Output of a DFT surrogate for real and hypothetical materials (not simulated directly)

non-crystalline BaO-doped SiO<sub>2</sub> (9 mol% BaO) by ML-r²SCAN+rVV10 (remark: a learned potential made the glass) -> Young's modulus (Y) 61 GPa